Estimates for ideal, clean interfaces

Q: What does ML-predicted r2SCAN+rVV10 give for P4/nmm Ta2Se(001) on P63/mmc Ru(0001)?
A: The work of separation per unit area is 1.56 J/m².

Q: What does ML-predicted r2SCAN+rVV10 give for tetragonal TiH$_2$(112) deposited on orthorhombic Te$_2$SO$_7$(010) (remark: this method failed a lab check: work of separation)?
A: The work of separation per unit area is 0.8 J/m².

Task: estimate the ML-predicted r2SCAN+rVV10 result for a film of Pd(111) on TiAl-terminated antiperovskite-type Ti$_3$AlC(111) (remark: this method has passed no lab check, and failed one on pairs that react).
Answer: interface separation energy 5.27 J/m²

Task: estimate the ML-predicted r2SCAN+rVV10 result for CrB-type TaB(111) deposited on tetragonal Ta$_2$Ni(110).
Answer: work of separation per unit area 5.48 J/m²

Q: What does ML-predicted r2SCAN+rVV10 give for hexagonal MoC(10$\bar{1}$1) deposited on orthorhombic HfSi(210)?
A: The work of separation per unit area is 3.14 J/m².

Q: What does ML-predicted r2SCAN+rVV10 give for Be(0001) on CaF2(111) (fluorite structure) (remark: this method failed a lab check: a work of adhesion's change between two substrates)?
A: The interface separation energy is 0.43 J/m².

Q: What does ML-predicted r2SCAN+rVV10 give for fcc Pt(111) deposited on cubic RbCl(100) (remark: this method failed a lab check: work of separation)?
A: The work of separation per unit area is 0.53 J/m².

Q: What does ML-predicted r2SCAN+rVV10 give for cubic YIr$_2$(111) deposited on B2 PrMg(100)?
A: The work of separation per unit area is 3.33 J/m².

Q: What does ML-predicted r2SCAN+rVV10 give for Au(111) on CaMoO4(001) (scheelite structure) (remark: this method failed a lab check: a work of adhesion's change between two substrates)?
A: The interface separation energy is 0.44 J/m².

Task: estimate the ML-predicted r2SCAN+rVV10 result for Pnma LaFeO3(100) on I-42d ZnSnP2(110).
Answer: work of separation per unit area 1.41 J/m²

Q: What does ML-predicted r2SCAN+rVV10 give for cubic ZnSe(110) deposited on half-Heusler NbFeSb(110)?
A: The work of separation per unit area is 1.95 J/m².

Q: What does ML-predicted r2SCAN+rVV10 give for hexagonal LaGa$_2$(0001) deposited on orthorhombic Bi$_2$O$_2$S(110) (remark: this method failed a lab check: work of separation)?
A: The work of separation per unit area is 2.76 J/m².

Q: What does ML-predicted r2SCAN+rVV10 give for tetragonal W$_5$Si$_3$(110) deposited on trigonal MgI$_2$(01$\bar{1}$1) (remark: this method failed a lab check: work of separation)?
A: The work of separation per unit area is 0.93 J/m².

Task: estimate the ML-predicted r2SCAN+rVV10 result for orthorhombic NiSi(011) deposited on bct Pa(101).
Answer: work of separation per unit area 3.96 J/m²

Task: estimate the ML-predicted r2SCAN+rVV10 result for Pm-3m HfRu(111) on R-3m RbDyO2(0001) (remark: this method failed a lab check: work of separation).
Answer: work of separation per unit area 0.43 J/m²

Q: What does ML-predicted r2SCAN+rVV10 give for a film of In(101) on rock salt-type KBr(110) (remark: this method failed a lab check: a work of adhesion's change between two substrates)?
A: The interface separation energy is 0.28 J/m².

Q: What does ML-predicted r2SCAN+rVV10 give for C49 ZrSi$_2$(021) deposited on hexagonal LiPd(10$\bar{1}$1)?
A: The work of separation per unit area is 2.66 J/m².

Q: What does ML-predicted r2SCAN+rVV10 give for hexagonal Mg(10$\bar{1}$0) deposited on cubic BAs(110) (remark: this method failed a lab check: work of separation)?
A: The work of separation per unit area is 1.58 J/m².

Task: estimate the ML-predicted r2SCAN+rVV10 result for Pm-3m Sc3InN(110) on Cmcm FeAl6(001).
Answer: work of separation per unit area 2.42 J/m²

Q: What does ML-predicted r2SCAN+rVV10 give for Pm-3m FeCo(110) on Pmc21 ScAlN2(010) [wurtzite (10-10)] (remark: this method failed a lab check: work of separation)?
A: The work of separation per unit area is 2.06 J/m².

Q: What does ML-predicted r2SCAN+rVV10 give for rhombohedral Ti$_2$O$_3$(01$\bar{1}$2) deposited on monoclinic LaTaO$_4$(001) (remark: this method failed a lab check: work of separation)?
A: The work of separation per unit area is 1.37 J/m².

Task: estimate the ML-predicted r2SCAN+rVV10 result for rhombohedral CaCN$_2$(01$\bar{1}$2) deposited on monoclinic SrSiO$_3$(11$\bar{1}$).
Answer: work of separation per unit area 0.72 J/m²

Q: What does ML-predicted r2SCAN+rVV10 give for P6/mmm LaCu2(10-10) on Pm-3m NiAl(110)?
A: The work of separation per unit area is 2.73 J/m².

Q: What does ML-predicted r2SCAN+rVV10 give for tetragonal Cu$_2$HgGeS$_4$(110) deposited on tetragonal AgAlS$_2$(110)?
A: The work of separation per unit area is 0.96 J/m².

Task: estimate the ML-predicted r2SCAN+rVV10 result for rhombohedral LaAlO$_3$(11$\bar{2}$0) deposited on cubic Ar(110).
Answer: work of separation per unit area 0.19 J/m²

Task: estimate the ML-predicted r2SCAN+rVV10 result for Fm-3m Co(100) on Cmcm Sr3Sn2O7(100) (remark: this method failed a lab check: work of separation).
Answer: work of separation per unit area 0.76 J/m²

Task: estimate the ML-predicted r2SCAN+rVV10 result for I4/mcm Ta2Ni(211) on Fm-3m Li2Se(110) (remark: this method failed a lab check: work of separation).
Answer: work of separation per unit area 1.37 J/m²

Q: What does ML-predicted r2SCAN+rVV10 give for monoclinic ZrTe$_3$(10$\bar{1}$) deposited on hexagonal MoN(10$\bar{1}$1)?
A: The work of separation per unit area is 1.75 J/m².

Q: What does ML-predicted r2SCAN+rVV10 give for orthorhombic BaCO$_3$(001) deposited on orthorhombic SrCaSn(100)?
A: The work of separation per unit area is 1.02 J/m².

Task: estimate the ML-predicted r2SCAN+rVV10 result for a film of Zn(0001) on spinel-type ZnAl$_2$O$_4$(001) (remark: this method failed a lab check: a work of adhesion's change between two substrates).
Answer: interface separation energy 0.48 J/m²

Task: estimate the ML-predicted r2SCAN+rVV10 result for a film of Be(0001) on GeO$_2$(110) (rutile type) (remark: this method failed a lab check: a work of adhesion's change between two substrates).
Answer: interface separation energy 1.19 J/m²

Task: estimate the ML-predicted r2SCAN+rVV10 result for cubic FeCo(110) deposited on tetragonal PdHg(101).
Answer: work of separation per unit area 2.87 J/m²